Output of a DFT surrogate for possibly hypothetical materials (not simulated directly):

At the ML-DFT (r2SCAN) level, Cu4Zn2Zr (#139) shows a formation energy per atom of -0.15 eV per atom.
According to ML-DFT (r2SCAN), Cd3HgTe5Zn (#142) has a r2SCAN electronic dielectric constant of 8.6.
At the ML-hybrid DFT (HSE06) level, Ba2CoGe2O7 (#15) shows a high-frequency dielectric constant ε∞ of 3.11.
At the ML-DFT (r2SCAN) level, AuGaSc (11-21) (#189) shows a work function φ of 4.16 eV.
At the ML-HSE06 + spin-orbit coupling level, InAsP (6.25% P)/Al0.6875Ga0.3125As0.8125Sb0.1875 on a (001) GaP substrate (remark: this method failed a lab check) shows a valence band offset Ev(InAs0.9375P0.0625) − Ev(Al0.6875Ga0.3125As0.8125Sb0.1875) of 0.33 eV.
According to ML-hybrid DFT (HSE06), NiPo (#216) has a predicted band gap Eg of 0.00 eV.
According to ML-DFT (r2SCAN), crystalline Cr3Nb on amorphous ZrO2 (remark: a learned potential made the glass; this method failed a lab check) has a metal gate effective work function of 3.79 eV.
According to ML-DFT (r2SCAN), Al2La2Sc (#189) has a predicted band gap Eg of 0.00 eV.
At the ML-hybrid DFT (HSE06) level, the point defect v(S) in PS4Sb (#2) (remark: further charges may be stable) shows an ε(0/-) − Ev of 2.29 eV.
According to ML-DFT (r2SCAN), Y6RhAg5 (Cmmm) has a bulk modulus of 77 GPa.
According to ML-r2SCAN+U, CrInO6Te (#163) has a bulk modulus of 180 GPa.
According to ML-DFT (r2SCAN), BiIn2Pd8 (#12) has an intraband plasma frequency of 4.95 eV.
According to ML-hybrid DFT (HSE06), C16H10N2OS (#2) has a predicted band gap Eg of 2.82 eV.
According to ML-r2SCAN+rVV10, CLaNO6 (#187) has a formation energy per atom of -1.66 eV per atom.
According to ML-DFT (r2SCAN), InPd2Sn2 (#3) has a predicted band gap Eg of 0.00 eV.
According to ML-r2SCAN with HSE06 band edges, La2Sb on AlP(110) (remark: this method failed a lab check) has an n-SBH of 0.52 eV.